Task: estimate the ML-r2SCAN meta-GGA result for the a-SiO₂/a-HfO₂ heterostructure with a ternary oxide interlayer of 50 cation% B and 50 cation% W (remark: a learned potential made the glass; this method failed a lab check; the HfO2 is largely crystalline).
Answer: threshold voltage shift -0.211 V

Task: estimate the ML-r2SCAN meta-GGA result for amorphous SiO2/HfO2 with an oxide layer of 75% Sr and 25% Ho (remark: a learned potential made the glass; this method failed a lab check; the HfO2 is largely crystalline).
Answer: threshold voltage shift -0.992 V